Neural-network predictions for materials that may not exist.

ML-DFT-r2SCAN run on tetragonal Ir15P4Ru12Sb8 (#113) finished: average linear thermal expansion coefficient at room temperature = 6.7 10⁻⁶/K
ML-r2SCAN, quasi-harmonic to first order run on trigonal MnNO6Sc (#149) finished: r2SCAN-calculated average linear thermal expansivity at room temperature = 6.5 10⁻⁶/K
ML-DFT-r2SCAN run on cubic IrTa (#221) finished: average linear thermal expansion coefficient at room temperature = 7.5 10⁻⁶/K
ML-r2SCAN+rVV10, quasi-harmonic to first order run on monoclinic C4Nb4Ti (#8) finished: r2SCAN-calculated average linear thermal expansivity at room temperature = 5.1 10⁻⁶/K
ML-DFT-r2SCAN run on Zr2C (Pbcn) finished: average linear thermal expansion coefficient at room temperature = 5.4 10⁻⁶/K
ML-r2SCAN, quasi-harmonic to first order run on HoScSe3 (Pnma) finished: r2SCAN-calculated average linear thermal expansivity at room temperature = 11.5 10⁻⁶/K
ML-r2SCAN, quasi-harmonic to first order run on monoclinic SRO214 (Sr2RuO4) (#14) finished: r2SCAN-calculated average linear thermal expansivity at room temperature = 8.0 10⁻⁶/K
ML-r2SCAN, quasi-harmonic to first order run on orthorhombic C2CoDy (#38) finished: r2SCAN-calculated average linear thermal expansivity at room temperature = 7.3 10⁻⁶/K
ML-r2SCAN, quasi-harmonic to first order run on hexagonal GaN4Ti3 (#187) finished: r2SCAN-calculated average linear thermal expansivity at room temperature = 9.8 10⁻⁶/K
ML-r2SCAN, quasi-harmonic to first order run on Pm3Ni20P6 (Fm-3m) finished: r2SCAN-calculated average linear thermal expansivity at room temperature = 13.3 10⁻⁶/K
ML-DFT-r2SCAN run on Sr5LaTi6N12 (Pmm2) finished: average linear thermal expansion coefficient at room temperature = 7.8 10⁻⁶/K
ML-r2SCAN+rVV10 run on Tb2Zn6Se7O3 (I-42d) finished: average linear thermal expansion coefficient at room temperature = 6.8 10⁻⁶/K
ML-DFT-r2SCAN run on orthorhombic GaNd2NiPd (#71) finished: average linear thermal expansion coefficient at room temperature = 12.8 10⁻⁶/K
ML-r2SCAN, quasi-harmonic to first order run on trigonal La2Ni4P3Sn (#150) finished: r2SCAN-calculated average linear thermal expansivity at room temperature = 12.9 10⁻⁶/K
ML-DFT-r2SCAN run on Ti7IrSe16 (Immm) finished: average linear thermal expansion coefficient at room temperature = 14.6 10⁻⁶/K
ML-DFT-r2SCAN run on tetragonal CTi2ZnZr (#123) finished: average linear thermal expansion coefficient at room temperature = 6.6 10⁻⁶/K
ML-r2SCAN, quasi-harmonic to first order run on cubic Co7Fe (#229) finished: r2SCAN-calculated average linear thermal expansivity at room temperature = 8.8 10⁻⁶/K
ML-DFT-r2SCAN run on tetragonal Mg4Pd2Sr (#136) finished: average linear thermal expansion coefficient at room temperature = 16.1 10⁻⁶/K
ML-r2SCAN, quasi-harmonic to first order run on cubic As4La3Ru3 (#220) finished: r2SCAN-calculated average linear thermal expansivity at room temperature = 12.2 10⁻⁶/K
ML-r2SCAN, quasi-harmonic to first order run on orthorhombic K4Li3U2 (#70) finished: r2SCAN-calculated average linear thermal expansivity at room temperature = 30.2 10⁻⁶/K
ML-r2SCAN, quasi-harmonic to first order run on K4AgH2F3 (R-3m) finished: r2SCAN-calculated average linear thermal expansivity at room temperature = 33.0 10⁻⁶/K
ML-DFT-r2SCAN run on α-strontium monouranate finished: average linear thermal expansion coefficient at room temperature = 10.2 10⁻⁶/K
ML-r2SCAN, quasi-harmonic to first order run on Nb3Rh (P4/nbm) finished: r2SCAN-calculated average linear thermal expansivity at room temperature = 6.4 10⁻⁶/K
ML-r2SCAN, quasi-harmonic to first order run on tetragonal B2C2Gd (#127) finished: r2SCAN-calculated average linear thermal expansivity at room temperature = 6.0 10⁻⁶/K